Properties predicted by machine learning for possibly hypothetical materials:

According to ML-r2SCAN, the (010) surface of TmPdGa2 (Cmcm) has a γ_surf of 1.3 J/m2.
According to ML-r2SCAN, Sc5V2Co(100) surface (Pmma) has a γ_surf of 1.3 J/m2.